Throughout this document, values are a machine-learned model's estimates of what the named functional would produce, not calculations or measurements. Some random noise has been added.

Estimated segregation energy per atom (most stable interface position minus a position inside the semiconductor) for the Ti_i defect at an interface site in the ScNiSi/Si(100) stack (remark: an idealized interface) (ML-DFT-r2SCAN): -0.6 eV.
Question: For substitutional Se on the Si site at the interface of SiGe(110) with an overlayer of Cr (remark: an idealized interface), what is the best-site segregation energy (interface minus semiconductor interior) in ML-DFT-r2SCAN? Answer: -1.67 eV.
Here the separation energy per unit area (after relaxation, impurity kept on the side that minimizes the energy) for Pd2Si(10-11) (Fe2P type) coated with Pb(001), with O at an areal density of 11.7 nm^-2 at the boundary (remark: this method has passed no lab check, and failed one on pairs that react) is given by ML-r²SCAN+rVV10 as 2.1 J m⁻².
For the Ru(0001)/SrO(110) (rock salt type) interface with 1/4 ML of Mn (remark: this method failed a lab check: a work of adhesion's change between two substrates), the relaxed separation work expected from ML-r²SCAN+rVV10 is 2.86 J m⁻².
Entry for Cr in an interstitial position next to a N-on-Se substitution in 2H-Se2W (P63/mmc): ML-DFT-HSE06 association energy for neutral pair from neutral constituents (positive means attraction) = about 1.8 eV.
Within ML-DFT-r2SCAN, the dopant segregation energy (positive if the dopant prefers the semiconductor interior to every interface site) for an extra Zn atom between lattice sites at the interface between Ti (hcp) and Ge(100) (remark: an idealized interface) comes to about -2.70 eV.
For Cl on Te's site next to Nb on Zn's site in ZnTe (F-43m), the ML-DFT-HSE06 pair binding energy (neutral pair from neutral constituents, energy cost of separating the pair) is 0.3 eV.
Result for a single Hf interstitial at the interface between Pd (fcc) and Si(100) (remark: an idealized interface), ML-DFT-r2SCAN level, interface segregation energy (lowest-energy interface site minus semiconductor bulk site): -2.84 eV.
Checked the ML-DFT-r2SCAN energy of segregation (dopant at the optimal interface site minus dopant in the semiconductor) for an interstitial Na atom at the interface between ZrNi2Ga and Ge(110) (remark: an idealized interface) and got -1.54 eV.
For the binding energy (positive if they attract) (between neutral defects) for the Nb-Co pair (Nb_Zn–Co_Ga) in InGaZnO4 (P2/m, an ordered alloy), the ML-DFT-HSE06 value is 1.2 eV.
For the Cu-Li pair (Cu_Ge–Li_i) in zinc blende Si0.5Ge0.5 (#216, ordered mixed crystal), ML-DFT-HSE06 gives the binding energy Eb (energy released on pairing) for neutral defects as 1.41 eV.
The binding energy (positive if they attract) (between neutral defects) obtained with ML-DFT-HSE06 for interstitial Cu adjacent to interstitial Sc in zinc-blende InP (No. 216) is 0.3 eV.
The best-site segregation energy (interface minus semiconductor interior) for an extra Zn atom between lattice sites where Sc meets Ge(110) (remark: an idealized interface), according to ML-DFT-r2SCAN, is about -2.85 eV.
System: Ga substituting for Ge at the interface of Ge(100) with an overlayer of Pt2Ga3 (remark: an idealized interface); functional: ML-DFT-r2SCAN; bulk-to-interface transfer energy (dopant energy at the best interface site minus that in the semiconductor): -0.24 eV.
Modelling one Zn atom in an interstitial position at the interface that Si(110) forms with ScSn2 (relaxed from COD 2003934) (remark: an idealized interface) with ML-DFT-r2SCAN, one finds that the dopant segregation energy is -2.1 eV.
